| Formula | Space group | Case | Functional | Formation enthalpy [eV] |
|---|---|---|---|---|
| MgAsSe$_{3}$ | R$\bar{3}$ | neutral vacancy on the Se sublattice (V$_\text{Se}$), at the Se-rich extreme | ML-r²SCAN+rVV10 | 0.95 |
| Sr$_{2}$CuO$_{3}$ | Immm | neutral vacancy on the Cu sublattice (V$_\text{Cu}$), at the Cu-rich extreme | ML-r2SCAN meta-GGA | 1.80 |
| CsRbWS$_{4}$ | P2$_{1}$/m | neutral vacancy on the S sublattice (V$_\text{S}$), at the S-rich extreme | ML-r²SCAN+rVV10 | 3.16 |
| B2O3 | P21/c | neutral O vacancy, O-rich | ML-r2SCAN meta-GGA | 5.99 |
| Ca$_{3}$Fe$_{2}$O$_{5}$Cl$_{2}$ | I4/mmm | neutral vacancy on the Cl sublattice (V$_\text{Cl}$), at the Cl-rich extreme | ML-r2SCAN meta-GGA | 3.85 |
| Rb$_{2}$Au$_{3}$Te$_{3}$ | P$\bar{6}$2m | neutral vacancy on the Rb sublattice (V$_\text{Rb}$), at the Rb-rich extreme | ML-r2SCAN meta-GGA | 2.93 |
| HfTi$_{4}$Cu | P4/mmm | neutral vacancy on the Hf sublattice (V$_\text{Hf}$), at the Hf-rich extreme | ML-r2SCAN meta-GGA | 2.42 |
| ErBaZrWO6 | F-43m | neutral O vacancy, O-rich | ML-r2SCAN meta-GGA | 6.42 |
| Mg$_{2}$VO$_{3}$ | Immm | neutral vacancy on the Mg sublattice (v$_\text{Mg}$), at the Mg-rich extreme | ML-r²SCAN+U | 3.03 |
| KLaSSe | R3m | neutral vacancy on the Se sublattice (V$_\text{Se}$), at the Se-rich extreme | ML-r²SCAN+rVV10 | 5.20 |
| Hf5Zr5Ti2N4 | C2 | neutral N vacancy, N-rich | ML-r2SCAN meta-GGA | 4.42 |
| Ba$_{4}$RuO$_{6}$ | R$\bar{3}$c | neutral vacancy on the O sublattice (V$_\text{O}$), at the O-rich extreme | ML-r2SCAN meta-GGA | 4.71 |
| HgBe$_{3}$Se$_{4}$ | Pmn2$_{1}$ | neutral vacancy on the Hg sublattice (V$_\text{Hg}$), at the Hg-rich extreme | ML-r²SCAN+rVV10 | 2.23 |
| NaGeNbO$_{5}$ | P1 | neutral vacancy on the O sublattice (V$_\text{O}$), at the O-rich extreme | ML-r2SCAN meta-GGA | 3.53 |
| Mn$_{3}$O$_{4}$ | Fd$\bar{3}$m | neutral vacancy on the Mn sublattice (V$_\text{Mn}$), at the Mn-rich extreme | ML-r²SCAN+U | 4.42 |
| Sr2Sb2O7 | Imma | neutral Sr vacancy, Sr-rich | ML-r2SCAN meta-GGA | 10.63 |
| NiSnGe$_{2}$O$_{7}$ | P1 | neutral vacancy on the Ni sublattice (V$_\text{Ni}$), at the Ni-rich extreme | ML-r2SCAN meta-GGA | 5.28 |
| Mg10Zn12Ru11 | I4/mmm | neutral Ru vacancy, Ru-rich | ML-r2SCAN meta-GGA | 0.54 |
| Hg$_{4}$AmO(BO$_{3}$)$_{3}$ | Cm | neutral vacancy on the Am sublattice (V$_\text{Am}$), at the Am-rich extreme | ML-r2SCAN meta-GGA | 10.01 |
| ZnGa2 | Pmm2 | neutral Zn vacancy, Zn-rich | ML-r2SCAN meta-GGA | 0.15 |
| La$_{2}$Pt$_{7}$ZnP$_{3}$ | I$\bar{4}$m2 | neutral vacancy on the Zn sublattice (V$_\text{Zn}$), at the Zn-rich extreme | ML-r2SCAN meta-GGA | 1.92 |
| Sr$_{2}$P$_{2}$O$_{7}$ | P$\bar{1}$ | neutral vacancy on the O sublattice (V$_\text{O}$), at the O-rich extreme | ML-r2SCAN meta-GGA | 4.50 |
| ZnInSbSe | Pca2$_{1}$ | neutral vacancy on the Se sublattice (V$_\text{Se}$), at the Se-rich extreme | ML-r2SCAN meta-GGA | 3.16 |
| SmRh$_{3}$Si$_{2}$ | P6/mmm | neutral vacancy on the Si sublattice (V$_\text{Si}$), at the Si-rich extreme | ML-r2SCAN meta-GGA | 2.55 |
| Y$_{2}$PdCu | P4/mmm | neutral vacancy on the Y sublattice (V$_\text{Y}$), at the Y-rich extreme | ML-r2SCAN meta-GGA | 2.30 |
| AlIn(AsO$_{4}$)$_{2}$ | C2/m | neutral vacancy on the O sublattice (V$_\text{O}$), at the O-rich extreme | ML-HSE06 hybrid DFT | 2.15 |
| Sm$_{2}$MnScO$_{6}$ | P$\bar{1}$ | neutral vacancy on the O sublattice (V$_\text{O}$), at the O-rich extreme | ML-r2SCAN meta-GGA | 4.81 |
| ZrTi$_{2}$N$_{4}$ | Pnma | neutral vacancy on the N sublattice (V$_\text{N}$), at the N-rich extreme | ML-r2SCAN meta-GGA | 0.96 |
| YP$_{2}$ | P6$_{2}$22 | neutral vacancy on the P sublattice (V$_\text{P}$), at the P-rich extreme | ML-r2SCAN meta-GGA | 1.19 |
| GeSe2 | Ibam | neutral Ge vacancy, Ge-rich | ML-r²SCAN+rVV10 | 2.55 |
| YAg$_{2}$O$_{4}$ | I4$_{1}$/a | neutral vacancy on the O sublattice (V$_\text{O}$), at the O-rich extreme | ML-r2SCAN meta-GGA | 1.69 |
| YSc5N6 | C2/m | neutral N vacancy, N-rich | ML-r2SCAN meta-GGA | 2.93 |